Machine-learning estimates for known or invented materials (not calculations).

Task: estimate the ML-r2SCAN result for HfRhGa [Cmmm].
Answer: largest principal plasma frequency 4.90 eV

Q: What does ML-r2SCAN give for SrYZn4 [Cmmm]?
A: The largest principal plasma frequency is 4.97 eV.

Task: estimate the ML-r2SCAN result for Mg2Ru5SnB2 [P4/mbm].
Answer: largest principal plasma frequency 5.29 eV

Q: What does ML-r2SCAN give for Pt4Pd12AgLi [Fmmm]?
A: The largest principal plasma frequency is 5.11 eV.

Q: What does ML-r2SCAN give for AgPt2Ba2 [Immm]?
A: The largest principal plasma frequency is 4.07 eV.

Q: What does ML-r2SCAN+rVV10 give for Bi2In3Ba2 [C2/m]?
A: The largest principal plasma frequency is 3.84 eV.

Q: What does ML-r2SCAN give for Y2AlCu2Ge3Pd2 [P-4m2]?
A: The largest principal plasma frequency is 5.17 eV.

Q: What does ML-r2SCAN give for Co12In9Al18La11K22 [P2/m]?
A: The largest principal plasma frequency is 1.64 eV.

Task: estimate the ML-r2SCAN result for Sc4MgGa5 [P4/mmm].
Answer: largest principal plasma frequency 4.24 eV

Q: What does ML-r2SCAN give for Pd9Zn2Sr3 [Immm]?
A: The largest principal plasma frequency is 3.63 eV.

Task: estimate the ML-r2SCAN result for CaPd3Au2 [P6/mmm].
Answer: largest principal plasma frequency 5.32 eV

Q: What does ML-r2SCAN give for Rh3Ir2Mo4Co3 [R-3m]?
A: The largest principal plasma frequency is 3.81 eV.

Task: estimate the ML-r2SCAN result for Au2LaSrBa [P-42m].
Answer: largest principal plasma frequency 2.80 eV

Task: estimate the ML-r2SCAN+rVV10 result for Bi2Te [P-3m1].
Answer: largest principal plasma frequency 1.25 eV

Task: estimate the ML-r2SCAN result for RhNb4Mo4 [I4/mmm].
Answer: largest principal plasma frequency 5.41 eV

Q: What does ML-r2SCAN give for Ca2Hf15Sc3Rh10 [Pmc21]?
A: The largest principal plasma frequency is 3.10 eV.